Surrogate-model predictions

We ran ML-predicted r²SCAN+rVV10 on TiB2(10-12) (P6/mmm)/Hf2S(10-12) (P63/mmc) and found that its work of interfacial separation is 3.88 J m⁻². When Ac(111) (Fm-3m)/OsSi(100) (P213) is calculated with ML-predicted r²SCAN+rVV10 (remark: this method failed a lab check: work of separation), the work of interfacial separation is 3.53 J m⁻². We ran ML-predicted r²SCAN+rVV10 on InP(111)A (F-43m)/CdSe(0001)A (P63mc) and found that its work of interfacial separation is 0.68 J m⁻². We ran ML-predicted r²SCAN+rVV10 on Cu3Al(001) (Pmmn)/TiSi2(010) (Fddd) and found that its work of interfacial separation is 2.69 J m⁻².